# Neural-network predictions for real and hypothetical materials (not first-principles results)

## GaPtAl2 (space group Cmcm)
ML-r2SCAN results
Im ε_inter at ħω = 1.25 eV: 28.0

## CaZrAsP (space group R3m)
ML-r2SCAN results
Im ε_inter at ħω = 1.25 eV: 19.2

## Mg4CaGa (space group P4/mcc)
ML-r2SCAN results
Im ε_inter at ħω = 1.25 eV: 35.0

## Cr2AsGaS2 (space group Imm2)
ML-r2SCAN results
Im ε_inter at ħω = 1.25 eV: 8.4

## Sr2IrAgGe4 (space group Amm2)
ML-r2SCAN results
Im ε_inter at ħω = 1.25 eV: 17.7

## CaHfMo4 (space group F-43m)
ML-r2SCAN results
Im ε_inter at ħω = 1.25 eV: 40.7

## Y3ErSi4Ge9Pd19 (space group P21/m)
ML-r2SCAN results
Im ε_inter at ħω = 1.25 eV: 29.0

## CaCuMn4 (space group Pmma)
ML-r2SCAN results
Im ε_inter at ħω = 1.25 eV: 27.2

## CaGaAl (space group P6_3/mmc)
ML-r2SCAN results
Im ε_inter at ħω = 1.25 eV: 23.2

## Au2CSe (space group Amm2)
ML-r2SCAN results
Im ε_inter at ħω = 1.25 eV: 5.39

## Ti2Rh2Au (space group Fm-3m)
ML-r2SCAN results
Im ε_inter at ħω = 1.25 eV: 26.8

## Sr2Rh17 (space group R-3m)
ML-r2SCAN results
Im ε_inter at ħω = 1.25 eV: 49.4

## Sc3ZnAu4 (space group R-3m)
ML-r2SCAN results
Im ε_inter at ħω = 1.25 eV: 15.6

## Zr6Zn6Cu3Ir7 (space group R-3)
ML-r2SCAN results
Im ε_inter at ħω = 1.25 eV: 28.6

## CaMg4Ge2 (space group P42/mnm)
ML-r2SCAN results
Im ε_inter at ħω = 1.25 eV: 22.4

## Mg3Sb13 (space group P4mm)
ML-r2SCAN results
Im ε_inter at ħω = 1.25 eV: 46.0